Surrogate-model predictions for known or invented materials.

crystal  symmetry  case  functional  valence band maximum below the vacuum level [eV]
Ca2InAlS5  Cmc21, orthorhombic  (110)-oriented surface, from the bulk band edges  ML-r2SCAN meta-GGA  6.35
RbScSnO4  Pm, monoclinic  (10-2)-oriented surface, from the bulk band edges  ML-r2SCAN meta-GGA  5.08